Surrogate-model predictions

{"compound": "P6₃/mmc PdTe(10-10) covered by Fd-3m Ti₂C(100)", "method": "ML-predicted r2SCAN+rVV10", "work of separation [J/m²]": 2.2}
{"compound": "Fd-3m La2Zr2O7(110) on Fm-3m MgS(100)", "method": "ML-predicted r2SCAN+rVV10", "work of separation [J/m²]": 0.9}
{"compound": "Fm-3m NaF(100) on Pmc21 AlInN2(010) [wurtzite (10-10)]", "method": "ML-predicted r2SCAN+rVV10", "work of separation [J/m²]": 0.6}
{"compound": "Pm-3m YPt₃(110) covered by Pm-3m TmAu(111)", "method": "ML-predicted r2SCAN+rVV10", "work of separation [J/m²]": 4.2}
{"compound": "Cmcm BaPdS₂(110) covered by P6/mmm HfB₂(10-11)", "method": "ML-predicted r2SCAN+rVV10", "remark": "this method failed a lab check: work of separation", "work of separation [J/m²]": 1.4}
{"compound": "R-3c ScBO₃(10-14) covered by I4₁md NbAs(001)", "method": "ML-predicted r2SCAN+rVV10", "remark": "this method failed a lab check: work of separation", "work of separation [J/m²]": 1.5}
{"compound": "P6₃mc GaN(11-20) covered by Pm-3m PrCd(110)", "method": "ML-predicted r2SCAN+rVV10", "remark": "this method failed a lab check: work of separation", "work of separation [J/m²]": 2}
{"compound": "R-3 SbI3(0001) on P63/mmc LaSeF(0001)", "method": "ML-predicted r2SCAN+rVV10", "work of separation [J/m²]": 0.3}
{"compound": "P6/mmm YbSi₂(10-11) covered by Cmcm HfGe₂(010)", "method": "ML-predicted r2SCAN+rVV10", "work of separation [J/m²]": 2}
{"compound": "I4/mcm CuAl₂(110) covered by I4/mmm NbPd₃(112)", "method": "ML-predicted r2SCAN+rVV10", "work of separation [J/m²]": 3.8}
{"compound": "Im-3m Ir₃Ge₇(110) covered by Cmcm CaAg(111)", "method": "ML-predicted r2SCAN+rVV10", "work of separation [J/m²]": 2.1}
{"compound": "Fd-3m Ge(110) covered by I4₁md NbP(001)", "method": "ML-predicted r2SCAN+rVV10", "remark": "this method failed a lab check: work of separation", "work of separation [J/m²]": 3.4}